Surrogate-model predictions

Sc5Si3(0001) [P63/mcm] grown on Ga(100) [Cmce] by estimated r2SCAN+rVV10 => work of separation 2.89 J/m²
CuZn(110)/ZrSi(111) (FeB type) by estimated r2SCAN+rVV10 (remark: this method has passed no lab check, and failed one on pairs that react) => work of separation 2.68 J/m²
ScPdSb(110) [F-43m] grown on MgF2(100) [P42/mnm] by estimated r2SCAN+rVV10 => work of separation 0.57 J/m²
Mo(110) [Im-3m] grown on TaC(100) [Fm-3m] by estimated r2SCAN+rVV10 => work of separation 3.77 J/m²
Mo3Ge(110) [Pm-3n] grown on Hf(0001) [P63/mmc] by estimated r2SCAN+rVV10 => work of separation 4.52 J/m²
IrO2(100) [P42/mnm] grown on Re(10-10) [P63/mmc] by estimated r2SCAN+rVV10 => work of separation 4.52 J/m²
Ni3N(10-11) [P6322] grown on NbAs(101) [I41md] by estimated r2SCAN+rVV10 => work of separation 3.54 J/m²
In(101) on MgCO3(10−14) (calcite structure) by estimated r2SCAN+rVV10 (remark: this method failed a lab check: a work of adhesion's change between two substrates) => work of separation 0.33 J/m²
Pt(001) on La2SiO5(−101) (X1 oxyorthosilicate structure) by estimated r2SCAN+rVV10 (remark: this method failed a lab check: a work of adhesion's change between two substrates) => work of separation 1.18 J/m²
Ti2N(111) [P42/mnm] grown on CoPt(001) [P4/mmm] by estimated r2SCAN+rVV10 => work of separation 4.82 J/m²
Ti6O(10-10) [P-31c] grown on Mo3Si(100) [Pm-3n] by estimated r2SCAN+rVV10 => work of separation 4.88 J/m²
K(110) [Im-3m] grown on CuS(0001) [P63/mmc] by estimated r2SCAN+rVV10 => work of separation 1.39 J/m²
F-43m ScNiBi(110) on Immm Na2PtO2(001) by estimated r2SCAN+rVV10 => work of separation 1.03 J/m²
Sc4C3(110) [I-43d] grown on LaOF(100) [P4/nmm] by estimated r2SCAN+rVV10 => work of separation 1.82 J/m²
Mo5Si3(100) [I4/mcm] grown on V(100) [Im-3m] by estimated r2SCAN+rVV10 => work of separation 4.86 J/m²
Ta5N6(10-10) [P63/mcm] grown on PdCoO2(0001) [R-3m] by estimated r2SCAN+rVV10 => work of separation 4.88 J/m²